# A fitted model's guesses for possibly hypothetical materials (not simulated directly)

Calculations on BaTa2O3(AsO4)2 in R-3m with ML-r²SCAN, quasi-harmonic to first order yield a r2SCAN-calculated average linear thermal expansivity at T = 300 K of 8 10⁻⁶/K.

Calculations on a film of Pm-3m VTc (100) on P-3m1 HfSe2 (0001) with ML-r²SCAN+rVV10 with HSE06 band edges (remark: this method failed a lab check) yield an electron barrier height of 0.2 eV.

With ML-r²SCAN with HSE06 band edges, we obtain for YIr on InP (001) (remark: this method failed a lab check) an electron barrier height of 0.1 eV.

Calculations on Pd in hcp Co at 550 K with ML-r2SCAN meta-GGA yield a segregation free energy at grain boundaries (ΔF_seg) of -0.3 eV.

Calculations on Zr2TiN4(201) in Pnma with ML-r2SCAN meta-GGA yield a surface energy of 1.6 J/m^2.

Calculations on ordered SrTa0.5Nb0.5O3(210) in Fm-3m with ML-r2SCAN meta-GGA yield a vacuum work function of 2.6 eV.

Calculations on Ti4PrRe3(314) in I4/mmm with ML-r2SCAN meta-GGA yield a vacuum work function of 3.3 eV.

Calculations on V3Si2GeF12 in Imm2 with ML-r²SCAN+U yield a valence-band hole effective mass of 28 m0.